Machine-learning estimates, not calculations

formula & method & remark & W$_{sep}$ [J m⁻²] \\
\hline
orthorhombic RuB$_{2}$(100)/orthorhombic CrSBr(001) junction & surrogate r2SCAN+rVV10 & this method failed a lab check: work of separation & 0.44 \\
orthorhombic BaPd(010)/stannite Cu$_{2}$CdSnTe$_{4}$(001) junction & surrogate r2SCAN+rVV10 & this method failed a lab check: work of separation & 1.67 \\
Sr(111)–AlF$_{3}$(01$\bar{1}$2) (rhombohedral trifluoride type) interface & surrogate r2SCAN+rVV10 & this method failed a lab check: a work of adhesion's change between two substrates & 0.9 \\
Y(0001) on B-ended Mo2B(001) (CuAl2 structure) & surrogate r2SCAN+rVV10 & this method has passed no lab check, and failed one on pairs that react & 3.55 \\
tetragonal LaCuOSe(100)/orthorhombic LaAsTe(001) junction & surrogate r2SCAN+rVV10 & - & 1.03 \\
Fm-3m NaH(100) on F-43m Li2AgSb(100) & surrogate r2SCAN+rVV10 & - & 0.74 \\
trigonal Ti$_{3}$O(10$\bar{1}$0)/tetragonal Hf$_{2}$Ge(112) junction & surrogate r2SCAN+rVV10 & - & 3.8 \\
defect chalcopyrite ZnAl$_{2}$Te$_{4}$(100)/PbFCl-type CaHBr(001) junction & surrogate r2SCAN+rVV10 & - & 0.14 \\
cubic LaPd$_{3}$(111)/orthorhombic W$_{2}$C(101) junction & surrogate r2SCAN+rVV10 & - & 3.07 \\
cubic LuPd(100)/rhombohedral InSe(0001) junction & surrogate r2SCAN+rVV10 & this method failed a lab check: work of separation & 2.2 \\
hexagonal NdGa$_{2}$(10$\bar{1}$1)/orthorhombic V$_{3}$B$_{4}$(112) junction & surrogate r2SCAN+rVV10 & - & 2.75 \\
I4/mcm Co2B(110) on P21/m NbSe3(001) & surrogate r2SCAN+rVV10 & - & 2.46 \\
orthorhombic Ta$_{5}$B$_{6}$(010)/α-Ta(100) junction & surrogate r2SCAN+rVV10 & - & 5.94 \\
cubic KZnF$_{3}$(100)/tetragonal ZrO$_{2}$(001) junction & surrogate r2SCAN+rVV10 & - & 1.27 \\
hexagonal YGa$_{2}$(10$\bar{1}$1)/orthorhombic Pd$_{3}$S(001) junction & surrogate r2SCAN+rVV10 & - & 2.87 \\
orthorhombic Pd$_{3}$Te$_{2}$(110)/orthorhombic Hf$_{3}$AlN(021) junction & surrogate r2SCAN+rVV10 & - & 3.62 \\